Machine-learning estimates, not calculations

When the Mn_Hf substitutional defect adjacent to a single Cu interstitial in monoclinic HfO2 is calculated with ML-estimated HSE06, the binding energy of the +4 complex is -0.28 eV.
We ran ML-estimated HSE06 on a nearest-neighbor pair of carbon in place of one silicon atom and silver in place of one silicon atom in 3C-SiC and found that its binding energy for E_F pinned at the conduction band's bottom is 0.27 eV.